## Zr3HgO (Cmcm)
ML-DFT (r2SCAN) results
shear elastic modulus: 67 GPa

## Cd9Te7Se2 (P-4m2)
ML-r²SCAN+rVV10 results
mh: 0.62 m_e

## Ca2TlUO6 (P21/c)
ML-hybrid DFT (HSE06) results
predicted E_gap: 2.62 eV

## 30.7Bi2O3·41.8TiO2·27.5HfO2 glass
ML-r²SCAN+rVV10 results
remark: a learned potential made the glass
mass density (ρ): 7.63 g/cm3

## SiSe2 (Ibam), nitrogen-for-selenium substitution (N(Se))
ML-hybrid DFT (HSE06) results
remark: further charges may be stable
transition level ε(-/0) measured from the VBM: 0.89 eV

## HfSiS–1L-InSe interface
ML-r²SCAN+rVV10 results
unrelaxed work of separation W_sep: 0.30 J/m2

## Li6Ac2O5(O2) (P-1), calculated at 300 K
ML-DFT (r2SCAN) results
isotopically pure lattice thermal conductivity: 1.91 W m-1 K-1

## V2HfAl (Fm-3m), neutral vacant vanadium site (Va(V)), vanadium chemical potential at its upper limit
ML-DFT (r2SCAN) results
formation enthalpy: 1.54 eV